Machine-learning estimates, not calculations

surrogate HSE06 hybrid DFT predicts that the N–Re complex (N_O–Re_Hf) in ferroelectric orthorhombic hafnium dioxide has a complex binding energy (positive means attraction) for EF at the CBM of -0.77 eV.

ML-estimated HSE06 hybrid DFT predicts that the O–Ga complex (O_N–Ga_i) in wurtzite gallium mononitride (P63mc) has a complex binding energy (positive means attraction) for EF at midgap of -1.09 eV.

ML-predicted HSE06 hybrid DFT gives Nb on Si's site next to a vacancy of C in 3C-SiC (F-43m) a complex binding energy (positive means attraction) for Nb_Si⁺¹ + V_C⁺² -> (Nb_Si–V_C)⁺³ of -0.32 eV.